Surrogate-model predictions

Q: What does surrogate r2SCAN+rVV10 give for a B2 NdHg (111)/orthorhombic Mo2C (010) junction?
A: The work of separation W_sep is 3.28 J/m2.

Task: estimate the surrogate r2SCAN+rVV10 result for Fm-3m CoSi2(111) on I-42d AgAlS2(110) (remark: this method failed a lab check: work of separation).
Answer: work of separation W_sep 1.08 J/m2

Task: estimate the surrogate r2SCAN+rVV10 result for a cubic NbC (100)/tetragonal Nb4O5 (100) junction.
Answer: work of separation W_sep 3.55 J/m2

Task: estimate the surrogate r2SCAN+rVV10 result for Pn-3m Ag2O(110) on Fm-3m Na2Se(110).
Answer: work of separation W_sep 1.03 J/m2

Q: What does surrogate r2SCAN+rVV10 give for a cubic MgSe (100)/layered perovskite Ca3Ti2O7 (100) junction?
A: The work of separation W_sep is 1.46 J/m2.

Task: estimate the surrogate r2SCAN+rVV10 result for Pnma NiSi(001) on P63/mmc Pt2Si3(0001).
Answer: work of separation W_sep 2.81 J/m2

Q: What does surrogate r2SCAN+rVV10 give for an orthorhombic Ca3SiO (001)/rhombohedral SrCN2 (01-12) junction?
A: The work of separation W_sep is 0.91 J/m2.

Task: estimate the surrogate r2SCAN+rVV10 result for Fm-3m Co2MnSn(100) on Fm-3m HoAs(100).
Answer: work of separation W_sep 3.03 J/m2

Task: estimate the surrogate r2SCAN+rVV10 result for a trigonal TiSe2 (0001)/pyrochlore Bi2Ir2O7 (100) junction.
Answer: work of separation W_sep 0.55 J/m2

Task: estimate the surrogate r2SCAN+rVV10 result for a cubic HfW2 (110)/cubic TiN (100) junction.
Answer: work of separation W_sep 3.18 J/m2

Task: estimate the surrogate r2SCAN+rVV10 result for a cubic BaTe (100)/orthorhombic antiperovskite Ba3GeO (010) junction.
Answer: work of separation W_sep 0.6 J/m2

Task: estimate the surrogate r2SCAN+rVV10 result for a rhombohedral GeTe (11-20)/hexagonal MoS2 (0001) junction.
Answer: work of separation W_sep 0.32 J/m2

Task: estimate the surrogate r2SCAN+rVV10 result for a cubic LaPb3 (100)/rhombohedral Ni3C (10-14) junction.
Answer: work of separation W_sep 2.85 J/m2

Task: estimate the surrogate r2SCAN+rVV10 result for a monoclinic NbAs2 (001)/tetragonal Mn2Au (110) junction.
Answer: work of separation W_sep 2.69 J/m2

Q: What does surrogate r2SCAN+rVV10 give for the Zn (0001)/MoO3 (100) interface (remark: this method failed a lab check: a work of adhesion's change between two substrates)?
A: The work of separation W_sep is 0.7 J/m2.

Q: What does surrogate r2SCAN+rVV10 give for Fm-3m Cu(100) on P-4m2 Ga2AsP(001) [zincblende (100)] (remark: this method failed a lab check: work of separation)?
A: The work of separation W_sep is 1.95 J/m2.